ML estimates (not first-principles results):

Tl2Cd2TeO6 (C2/m)
functional: ML-r2SCAN
electron band mass: 0.43 m_0

Al11AgO17 (P6_3/mmc)
functional: ML-r2SCAN
electron band mass: 0.51 m_0

ScAsS4 (I4_1/acd)
functional: ML-r2SCAN
electron band mass: 1.20 m_0

ReTeS (F-43m)
functional: ML-r2SCAN
electron band mass: 0.49 m_0

Rb3KCs2F6 (P31m)
functional: ML-r2SCAN
electron band mass: 0.49 m_0

Mn8RbCs7Cl24 (C2/m)
functional: ML-r2SCAN+rVV10
electron band mass: 6.3 m_0

Ga2AlYCl10 (Cmc2_1)
functional: ML-r2SCAN+rVV10
electron band mass: 3.6 m_0

AuZnF3 (Pca2_1)
functional: ML-r2SCAN+rVV10
electron band mass: 0.61 m_0